Machine-learning estimates, not calculations

Pm-3n Nb3Au (100) deposited on P-421m AgYTe2 (001) by ML-estimated r2SCAN+rVV10 (remark: this method failed a lab check: work of separation) => interfacial work of separation 1.84 J/m2
Tl (0001)/LiF (110) stack by ML-estimated r2SCAN+rVV10 (remark: this method failed a lab check: a work of adhesion's change between two substrates) => interfacial work of separation 0.35 J/m2